ML estimates (not simulated directly).

ML-DFT-r2SCAN run on SnCu2Al2Cs2O7 (space group C2/c, no. 15) finished: D_calc = 4.67 g/cm^3
ML-DFT-r2SCAN run on Al5Ir2Ba (space group Immm, no. 71) finished: D_calc = 6.69 g/cm^3